Surrogate-model predictions

CdI2-type PdTe2(0001)/cubic CsCl(110) interface by ML-r2SCAN+rVV10 (remark: this method failed a lab check: work of separation) -> interface separation energy 0.27 J/m2
hexagonal Co(10-11)/rhombohedral RbLaSe2(10-14) interface by ML-r2SCAN+rVV10 (remark: this method failed a lab check: work of separation) -> interface separation energy 1.28 J/m2
cubic ScSe(100)/cubic ScAs(100) interface by ML-r2SCAN+rVV10 -> interface separation energy 1.41 J/m2
monoclinic Ni3Sn4(001)/orthorhombic As2O5(100) interface by ML-r2SCAN+rVV10 (remark: this method failed a lab check: work of separation) -> interface separation energy 2.03 J/m2